Estimates for ideal, clean interfaces

At the estimated r2SCAN+rVV10 level, tetragonal diiron boride (101) grown on CsCl-type HoHg(111) shows a work of separation of 2.93 J/m^2.
According to estimated r2SCAN+rVV10, rhombohedral Bi₄Te₃(10-14) grown on hexagonal lead iodide (0001) [4H polytype] has a work of separation of 0.2 J/m^2.
At the estimated r2SCAN+rVV10 level, cubic actinium dihydride (111) grown on D03 triiron aluminide (111) shows a work of separation of 2.53 J/m^2.
At the estimated r2SCAN+rVV10 level, P6/mmm TaB2(0001) on P-3m1 TiS2(0001) (remark: this method failed a lab check: work of separation) shows a work of separation of 2.88 J/m^2.
At the estimated r2SCAN+rVV10 level, P42/mnm MgF2(110) on P-3m1 CaO2H2(0001) shows a work of separation of 0.34 J/m^2.
According to estimated r2SCAN+rVV10, bcc cesium(110) grown on CaCu5-type ThIr₅(11-21) has a work of separation of 1.21 J/m^2.
According to estimated r2SCAN+rVV10, tetragonal iron platinum (001) grown on trigonal hafnium diselenide (0001) (remark: this method failed a lab check: work of separation) has a work of separation of 1.13 J/m^2.
At the estimated r2SCAN+rVV10 level, tungsten(110) bonded to baddeleyite-type hafnium oxide (111) (remark: this method failed a lab check: a work of adhesion's change between two substrates) shows a work of separation of 1.96 J/m^2.